# Surrogate-model predictions for real and hypothetical materials

Task: estimate the ML-r2SCAN+rVV10 with HSE06 band edges result for monolayer PbI2 on TaN(110) (remark: this method failed a lab check).
Answer: electron barrier 1.0 eV

Q: What does ML-r2SCAN+rVV10 give for Cr₄Sn₂Ge₃MoSe₁₆ [P-1] (temp. 300 K)?
A: The isotopically pure lattice thermal conductivity is 4 W/(m K).

Q: What does ML-BEEF-vdW, on RPBE's structures give for the (101) SiSb₂Mo₃W₂ surface [I4/mcm]?
A: The adsorption energy of CO by BEEF-vdW is -1.7 eV.

Task: estimate the ML-HSE06 + spin-orbit coupling result for an Al₀.₆₂₅Ga₀.₃₇₅As₀.₂₅Sb₀.₇₅/Hg₀.₅Zn₀.₅Se₀.₆₈₇₅Te₀.₃₁₂₅ heterostructure on a (001) GaSb substrate (remark: this method failed a lab check).
Answer: hole barrier from the first layer into the second 0.4 eV

Task: estimate the ML-r2SCAN+rVV10 with HSE06 band edges result for the KF(100)/Te₂O₅(10-1) heterointerface, fit 2.
Answer: valence offset (film less substrate) -0.4 eV

Q: What does ML-r²SCAN give for Ba₂CdSeO₂ [Cmc2₁]?
A: The electronic permittivity by r2SCAN is 4.6.

Task: estimate the ML-r²SCAN result for Sr₂AlSi₂O₆N [C2/m] (temperature: 300).
Answer: mean lattice thermal conductivity with one isotope of each element at 300 K by the Boltzmann equation in r2SCAN 4 W/(m K)

Task: estimate the ML-r²SCAN result for Sr₂NiAg₄Ga₃ [P-4m2].
Answer: formation energy -0.2 eV per atom

Task: estimate the ML-HSE result for AlNb₂O₆Cl [Pnma].
Answer: predicted band gap 4.2 eV

Task: estimate the ML-r²SCAN result for Mg₅Sn₂ [Ibam].
Answer: formation energy -0.1 eV per atom

Q: What does ML-r2SCAN+rVV10 with HSE06 band edges give for P_{S} in Sr₃Se₂S [Immm] (remark: further charges may be stable)?
A: The transition level above valence band (+1/0) is 0.4 eV.

Task: estimate the ML-r2SCAN+U result for GaNbO4 [I41md].
Answer: hole mass 1.9 m_e